# ML estimates

a-Mo64Ta21Co15 was studied in ML-r2SCAN meta-GGA (remark: a learned potential made the glass), where its formation energy equals 0.25 eV/atom. Within ML-r²SCAN+rVV10, non-crystalline Te42Se36Ge22 (remark: a learned potential made the glass) is found to have a formation energy of -0.05 eV/atom. amorphous Zr24As22Te35Se19 was studied in ML-r²SCAN+rVV10 (remark: a learned potential made the glass), where its formation energy equals -0.52 eV/atom. Within ML-r²SCAN+rVV10, non-crystalline Si61N29O10 (mass density 1.958 g cm⁻³) (remark: a learned potential made the glass) is found to have a formation energy of -0.69 eV/atom. Within ML-r²SCAN+rVV10, non-crystalline In2O3-SiO2-GeO2 (30.9 mol% SiO2 and 22.1 mol% GeO2, balance In2O3) (remark: a learned potential made the glass) is found to have a formation energy of -2.04 eV/atom. Within ML-r²SCAN+rVV10, non-crystalline Zr40N37H23 (mass density 2.561 g cm⁻³) (remark: a learned potential made the glass) is found to have a formation energy of -1.42 eV/atom. Within ML-r²SCAN+rVV10, non-crystalline C65Y22O8Li5 (mass density 2.458 g cm⁻³) (remark: a learned potential made the glass) is found to have a formation energy of -0.53 eV/atom. amorphous Al51Au32La17 oxide was studied in ML-r²SCAN+rVV10 (remark: a learned potential made the glass), where its formation energy equals -2.70 eV/atom. non-crystalline B40N39O11H10 (mass density 2.185 g cm⁻³) was studied in ML-r²SCAN+rVV10 (remark: a learned potential made the glass), where its formation energy equals -1.12 eV/atom. non-crystalline Zr0.55B0.45O0.56N0.81 was studied in ML-r²SCAN+rVV10 (remark: a learned potential made the glass), where its formation energy equals -2.06 eV/atom. non-crystalline C72N18Y10 (mass density 3.317 g cm⁻³) was studied in ML-r²SCAN+rVV10 (remark: a learned potential made the glass), where its formation energy equals 0.23 eV/atom. non-crystalline Cu56Si35O9 (mass density 2.878 g cm⁻³) was studied in ML-r²SCAN+rVV10 (remark: a learned potential made the glass), where its formation energy equals -0.01 eV/atom.